Rough figures, taken from calculations and perturbed at random.

According to approximate HSE06, the binding energy (positive if they attract) (between neutral defects) for an indium dopant on a hafnium site complexed with a lutetium dopant on a hafnium site in monoclinic hafnium oxide (remark: the host may rearrange around In_Hf–Lu_Hf(0)) equals about 1.56 eV.
This section concerns germanium occupying the gallium site at the boundary between the InAs layer and the underlying GaSb(001) (incorporated dose: 1.33x10^14 at/cm2), whose segregation energy (from the interior of GaSb) in approximate HSE06 is 0.0 eV.
For a system consisting of a titanium dopant on a zirconium site in monoclinic zirconia, the approximate r²SCAN transition level above valence band (-1/-2) is 4.07 eV.
Approximate HSE06 puts the binding energy (positive if they attract) (between neutral defects) for a fluorine dopant on an oxygen site complexed with the hydrogen interstitial in monoclinic zirconia at 2.59 eV.
